Machine-learning estimates, not calculations

Within ML-estimated r²SCAN+rVV10, cubic Mo3Ge(100) on rhombohedral Sb2TeSe2(0001) (remark: this method failed a lab check: work of separation) is found to have a work of separation of 2.27 J/m².
Within ML-estimated r²SCAN+rVV10, tetragonal TaAs(001) on hexagonal LaZn5(11-21) is found to have a work of separation of 3.56 J/m².
L12 VRh3(110) on antiperovskite K3OI(100) was studied in ML-estimated r²SCAN+rVV10 (remark: this method failed a lab check: work of separation), where its work of separation equals 2.05 J/m².
fcc Ni(111) on trigonal Ta2C(01-11) was studied in ML-estimated r²SCAN+rVV10, where its work of separation equals 4.23 J/m².
Bi(0001) on Al-ended Ti2AlN(0001) (211 MAX structure) was studied in ML-estimated r²SCAN+rVV10 (remark: this method has passed no lab check, and failed one on pairs that react), where its work of separation equals 0.73 J/m².
Within ML-estimated r²SCAN+rVV10, tetragonal InBi(001) on hexagonal VB2(10-12) is found to have a work of separation of 1.86 J/m².
Al3Sc(111) on YTaO4(010) (M′-fergusonite structure) was studied in ML-estimated r²SCAN+rVV10 (remark: this method failed a lab check: a work of adhesion's change between two substrates), where its work of separation equals 0.97 J/m².
P63/m Nb3S4(10-10) on P42/mcm AgTaF6(110) was studied in ML-estimated r²SCAN+rVV10 (remark: this method failed a lab check: work of separation), where its work of separation equals 1.12 J/m².